Values estimated by a neural network for known or invented materials (not simulated directly).

When a-La–Si–Te (29 at.% La, 33 at.% Si and 38 at.% Te) is calculated with ML-r2SCAN (remark: a learned potential made the glass), the low-frequency dielectric constant is 21.1. We ran ML-r2SCAN on amorphous aluminum titanium zirconium hafnium oxide (Ti/(Al+Ti+Zr+Hf) = 0.11, Zr/(Al+Ti+Zr+Hf) = 0.08, Hf/(Al+Ti+Zr+Hf) = 0.04) (remark: a learned potential made the glass) and found that its low-frequency dielectric constant is 11.7. We ran ML-r2SCAN on a-InSnGaZnO$_{x}$ (In:Sn:Ga:Zn = 35:32:23:10) (remark: a learned potential made the glass) and found that its low-frequency dielectric constant is 14.7. When amorphous Hf85Sr8La7 oxide is calculated with ML-r2SCAN (remark: a learned potential made the glass), the low-frequency dielectric constant is 18.8. We ran ML-r2SCAN on a-Ag–Se (7 at.% Ag and 93 at.% Se) (remark: a learned potential made the glass) and found that its low-frequency dielectric constant is 12.4. When amorphous Te63Bi19Zn18 oxide is calculated with ML-r2SCAN (remark: a learned potential made the glass), the low-frequency dielectric constant is 21.1. We ran ML-r2SCAN on amorphous Sb35Ge21Se44 (remark: a learned potential made the glass) and found that its low-frequency dielectric constant is 25.4. When a-As–Sb–Se (8 at.% As, 25 at.% Sb and 67 at.% Se) is calculated with ML-r2SCAN (remark: a learned potential made the glass), the low-frequency dielectric constant is 21.2. When amorphous silicon phosphorus boron lanthanum oxide (P/(Si+P+B+La) = 0.08, B/(Si+P+B+La) = 0.08, La/(Si+P+B+La) = 0.05) is calculated with ML-r2SCAN (remark: a learned potential made the glass), the low-frequency dielectric constant is 4.47. We ran ML-r2SCAN on amorphous Zn62Sb38 oxide (remark: a learned potential made the glass) and found that its low-frequency dielectric constant is 14.6. When a-HfAlZrYO$_{x}$ (Hf:Al:Zr:Y = 34:33:18:15) is calculated with ML-r2SCAN (remark: a learned potential made the glass), the low-frequency dielectric constant is 16.8. When a-Hf-W-O-N (cation ratio Hf:W = 77:23, N/(N+O) = 0.3) is calculated with ML-r2SCAN (remark: a learned potential made the glass), the low-frequency dielectric constant is 21.0. We ran ML-r2SCAN on amorphous tin germanium silicon oxide (Sn$_{0.58}$Ge$_{0.27}$Si$_{0.15}$O$_{2}$) (remark: a learned potential made the glass) and found that its low-frequency dielectric constant is 10.9. We ran ML-r2SCAN on a-InGeWO$_{x}$ (In:Ge:W = 49:35:16) (remark: a learned potential made the glass) and found that its low-frequency dielectric constant is 12.4. When a-Fe–Si–O (38 at.% Fe, 50 at.% Si and 12 at.% O, ρ = 2.878 g/cm³) is calculated with ML-r2SCAN (remark: a learned potential made the glass), the low-frequency dielectric constant is 17.4. We ran ML-r2SCAN on a-InSiZrO$_{x}$ (In:Si:Zr = 53:30:17) (remark: a learned potential made the glass) and found that its low-frequency dielectric constant is 13.0. We ran ML-r2SCAN on a-Bi–As–Se (45 at.% Bi, 31 at.% As and 24 at.% Se) (remark: a learned potential made the glass) and found that its low-frequency dielectric constant is 32.1. When a-Zr-Si-O (cation ratio Zr:Si = 85:15) is calculated with ML-r2SCAN (remark: a learned potential made the glass), the low-frequency dielectric constant is 20.2. When amorphous Cr62Zr19Si19 oxide is calculated with ML-r2SCAN (remark: a learned potential made the glass), the low-frequency dielectric constant is 10.7. When a-AlNbHfO$_{x}$ (Al:Nb:Hf = 63:22:15) is calculated with ML-r2SCAN (remark: a learned potential made the glass), the low-frequency dielectric constant is 13.3. We ran ML-r2SCAN on amorphous Bi50Te20Mg19Al11 oxide (remark: a learned potential made the glass) and found that its low-frequency dielectric constant is 20.2. We ran ML-r2SCAN on a-InTeTiO$_{x}$ (In:Te:Ti = 62:22:16) (remark: a learned potential made the glass) and found that its low-frequency dielectric constant is 18.5. When a-TiBiMgTaO$_{x}$ (Ti:Bi:Mg:Ta = 51:28:18:3) is calculated with ML-r2SCAN (remark: a learned potential made the glass), the low-frequency dielectric constant is 26.9. We ran ML-r2SCAN on a-MgNbO$_{x}$ (Mg:Nb = 70:30) (remark: a learned potential made the glass) and found that its low-frequency dielectric constant is 15.5.